A fitted model's guesses for possibly hypothetical materials

Calculations on K2SiTe5Pd2 (Imma, no. 74) with ML-r²SCAN+rVV10 yield a valence-band separation Ev1 − Ev2 of 0.04 eV.
Calculations on C3H3AgN2 (Pmn2_1, no. 31) with ML-DFT (r2SCAN) yield a valence-band separation Ev1 − Ev2 of 0.01 eV.
With ML-r²SCAN+rVV10, we obtain for B20H12Cd3N2O12 (P21212) a valence-band separation Ev1 − Ev2 of 0.01 eV.
Calculations on AgIn5Te8 (P-42m) with ML-r²SCAN+rVV10 yield a valence-band separation Ev1 − Ev2 of 0.00 eV.
With ML-DFT (r2SCAN), we obtain for CaAg2(TeO3)2 (C2/m, no. 12) a valence-band separation Ev1 − Ev2 of 0.31 eV.
Calculations on Rb3Bi3Pb3AuBr20 (P312, no. 149) with ML-r²SCAN+rVV10 yield a valence-band separation Ev1 − Ev2 of 0.28 eV.
With ML-DFT (r2SCAN), we obtain for K3AgZr2Se6 (P1, no. 1) a valence-band separation Ev1 − Ev2 of 0.12 eV.
With ML-r²SCAN+rVV10, we obtain for Tl2Te3 (Cc, no. 9) a valence-band separation Ev1 − Ev2 of 0.13 eV.
Calculations on Al4Zn3Te9 (C2/c) with ML-r²SCAN+rVV10 yield a valence-band separation Ev1 − Ev2 of 0.01 eV.
With ML-r²SCAN+rVV10, we obtain for Sr2CaIn2As4 (C2/m, no. 12) a valence-band separation Ev1 − Ev2 of 0.52 eV.
Calculations on CaMgTe2 (R-3m) with ML-r²SCAN+rVV10 yield a valence-band separation Ev1 − Ev2 of 0.00 eV.
With ML-r²SCAN+rVV10, we obtain for K2LiInAs2 (Ibam, no. 72) a valence-band separation Ev1 − Ev2 of 0.07 eV.